Values estimated by a neural network for known or invented materials (not calculations)

We ran ML-DFT-r2SCAN on IrGe on BP(110) and found that its interfacial energy per unit area (γ_int) is 1.44 J/m2.
We ran ML-DFT-r2SCAN on ZrOs/ZnO (0001) and found that its interfacial energy per unit area (γ_int) is -1.25 J/m2.
We ran ML-DFT-r2SCAN on Mo3Os/InGaP2 (110) and found that its interfacial energy per unit area (γ_int) is 1.04 J/m2.
We ran ML-DFT-r2SCAN on Sc3CoC4/c-BN (001) and found that its interfacial energy per unit area (γ_int) is 2.41 J/m2.
We ran ML-DFT-r2SCAN on Pd2Ga/AlGaAs2 (110) and found that its interfacial energy per unit area (γ_int) is 0.84 J/m2.
We ran ML-DFT-r2SCAN on TaV2 on CdS(0001) and found that its interfacial energy per unit area (γ_int) is -0.38 J/m2.
When HfSi2 on InGaP2(110) is calculated with ML-DFT-r2SCAN, the interfacial energy per unit area (γ_int) is 0.43 J/m2.
We ran ML-DFT-r2SCAN on Sc3In/InP (001) and found that its interfacial energy per unit area (γ_int) is -1.72 J/m2.
When Ta/AlAs (001) is calculated with ML-DFT-r2SCAN, the interfacial energy per unit area (γ_int) is 0.77 J/m2.
We ran ML-DFT-r2SCAN on V2Ga5/GaSb (001) and found that its interfacial energy per unit area (γ_int) is 1.09 J/m2.
When Ni4B3/InAs (001) is calculated with ML-DFT-r2SCAN, the interfacial energy per unit area (γ_int) is 1.28 J/m2.
We ran ML-DFT-r2SCAN on LaSi2 on GaN(10-10) and found that its interfacial energy per unit area (γ_int) is 0.53 J/m2.
We ran ML-DFT-r2SCAN on ZrB2 on Si(001) and found that its interfacial energy per unit area (γ_int) is 2.03 J/m2.
We ran ML-DFT-r2SCAN on Mo2N on Ge(001) and found that its interfacial energy per unit area (γ_int) is 1.19 J/m2.
When YC2/CdS (000-1) is calculated with ML-DFT-r2SCAN, the interfacial energy per unit area (γ_int) is -1.53 J/m2.
We ran ML-DFT-r2SCAN on Ag3In on Si(110) and found that its interfacial energy per unit area (γ_int) is 0.87 J/m2.
We ran ML-DFT-r2SCAN on ZrNi2Ga/Ge (110) and found that its interfacial energy per unit area (γ_int) is 0.34 J/m2.
When CuS2 on In2AsP(110) is calculated with ML-DFT-r2SCAN, the interfacial energy per unit area (γ_int) is -0.03 J/m2.
When ZrSi/α-Ga2O3 (0001) is calculated with ML-DFT-r2SCAN, the interfacial energy per unit area (γ_int) is -2.80 J/m2.
We ran ML-DFT-r2SCAN on Ta3B4/AlGaSb2 (110) and found that its interfacial energy per unit area (γ_int) is 1.48 J/m2.
When Ni3B/CdZnTe2 (001) is calculated with ML-DFT-r2SCAN, the interfacial energy per unit area (γ_int) is 1.29 J/m2.
When Zr2Rh/BAs (001) is calculated with ML-DFT-r2SCAN, the interfacial energy per unit area (γ_int) is -0.06 J/m2.
We ran ML-DFT-r2SCAN on WSi2/3C-SiC (110) and found that its interfacial energy per unit area (γ_int) is 2.84 J/m2.
When YGe/AlAs (001) is calculated with ML-DFT-r2SCAN, the interfacial energy per unit area (γ_int) is -0.21 J/m2.
When CoSn2/InAlP2 (001) is calculated with ML-DFT-r2SCAN, the interfacial energy per unit area (γ_int) is 0.65 J/m2.
We ran ML-DFT-r2SCAN on PtGa2/AlSb (001) and found that its interfacial energy per unit area (γ_int) is 0.46 J/m2.
When Sc2Pt on diamond(001) is calculated with ML-DFT-r2SCAN, the interfacial energy per unit area (γ_int) is 2.98 J/m2.
When ZrOs2/AlN (10-10) is calculated with ML-DFT-r2SCAN, the interfacial energy per unit area (γ_int) is 2.01 J/m2.
When Cr3Si/α-Ga2O3 (0001) is calculated with ML-DFT-r2SCAN, the interfacial energy per unit area (γ_int) is 1.05 J/m2.
We ran ML-DFT-r2SCAN on Rh2P/Si (001) and found that its interfacial energy per unit area (γ_int) is 0.29 J/m2.
We ran ML-DFT-r2SCAN on TiAl2/diamond (001) and found that its interfacial energy per unit area (γ_int) is 3.42 J/m2.
We ran ML-DFT-r2SCAN on NbS on AlSb(001) and found that its interfacial energy per unit area (γ_int) is -0.03 J/m2.